Machine-learning estimates for real and hypothetical materials.

| compound | method | volumetric mass density [g cm⁻³] |
|---|---|---|
| amorphous Si52La48 oxide | an ML model of a learned potential | 4.5 |
| glassy Si0.82Y0.12Sc0.06O0.995N0.61 | an ML model of a learned potential | 3.0 |
| glassy Si33Sb26Te41 | an ML model of a learned potential | 4.9 |
| amorphous Ga11Si6Se75Te8 | an ML model of a learned potential | 4.2 |